The material of interest, SbGaNi2Fe2, has an ML-estimated Debye temperature Θ_D of 337 K.
The ML-estimated refractive index characteristic of NiZrH2SeO7 is 2.00.